Source of all values: a machine-learned model estimating the named method's output, not calculations or measurements. Some random noise has been added.

Method: estimated r²SCAN; property: segregation energy (minimum dopant energy over interface sites minus its energy within the semiconductor); structure: the B_Si substitutional defect at the interface of TiNi₂Ga on Si(001) (remark: an idealized interface); value: -1.2 eV.
Note on one vanadium atom adsorbed on the sheet with an adsorbed vanadium atom as its nearest neighbour in 1L MoSe₂: neutral-pair binding energy with estimated HSE is about 2.41 eV.
Estimated binding energy (positive if they attract) (between neutral defects) for the indium–platinum complex (InSi–PtGe) in zinc-blende SiGe (atomically ordered alloy) (estimated HSE): 0.3 eV.
System: the Sb_Si substitutional defect in the interfacial region of Ti₂Ga₃ (relaxed from COD 1522704)/Si(111) (remark: an idealized interface); functional: estimated r²SCAN; segregation energy per dopant atom: -1.14 eV.
What does estimated r2SCAN+rVV10 give for the relaxed work of separation of the Pd(001)/CdF₂(111) boundary decorated with 4.0 atoms of Cl per square nanometre (remark: this method failed a lab check: a work of adhesion's change between two substrates)? 0.7 J/m^2.
In the estimated HSE description of diamond-cubic Ge (Fd-3m) containing a single Ti interstitial attached to a single Mg2V defect (remark: all defects neutral), the incremental interstitial binding energy is about 2.20 eV.
Within estimated r²SCAN, the relaxed adhesion energy (work per area to split the interface, minimized over which surface keeps the impurity) for a layer of Al(001) on a substrate of SrVO₃(110) with a sheet density of 9.7e14 N atoms per cm² sandwiched between them (remark: not checked against measurements) comes to 1.6 J/m^2.
In the estimated r²SCAN description of Ir(111) bonded to Pd₂Si(0001) with 8.3 atoms of C per square nanometre in between (remark: not checked against measurements), the relaxed separation work (lower of the values for leaving the impurity on the film or on the substrate) is about 2.03 J/m^2.
Estimated E$_{bind}$ (positive if bound) for neutral defects for the P-N pair (P$_{\mathrm{O}}$–N$_{\mathrm{O}}$) in monoclinic zirconium dioxide (P2$_{1}$/c) (estimated HSE): 1.59 eV.
Estimated HSE | the Va_O–Ge_Cu pair in cuprite Cu2O | E_bind for neutral defects (positive = bound) | 1.1 eV
Going by estimated r2SCAN+rVV10, the film-substrate work of separation (including relaxation, with the impurity remaining on the surface where it is more stable) for Ir(111) on BaO-terminated BaSnO₃(001) with a sheet density of 2.0e14 C atoms per cm² trapped beneath the film (remark: this method failed a lab check: a work of adhesion's change between two substrates) should be about 1.4 J/m^2.
For reference, the estimated r²SCAN interfacial work of separation for the Au(111)/zinc blende-type SiC(110) boundary decorated with S at a dose of 1.2e15 cm^-2 (remark: not checked against measurements) is 0.16 J/m^2.
The table lists the estimated r²SCAN bulk-to-interface segregation energy for an extra O atom between lattice sites at the interface that Si(001) forms with Mo (remark: an idealized interface) as about -0.5 eV.
The estimated HSE prediction for the binding energy (neutral defects, positive = bound) of Sb on Ge's site next to interstitial Fe in zinc-blende SiGe (F-43m, an ordered alloy) is about 0.28 eV.
The short answer is that the estimated HSE binding energy (neutral defects, positive means attraction) for the W–Cl complex (W_{Zn}–Clᵢ) in zincblende ZnS is about 4.00 eV.
